Estimates, from a fitted model

In the case of BaS0.97Se0.03O4, the room-temperature ML-estimated fundamental band gap is 7.72 eV.